crystal & symmetry & system & functional & surface energy [J/m²] \\
\hline
LiMn2Sn & I4/mmm & (103) surface & ML-DFT-r2SCAN & 0.96 \\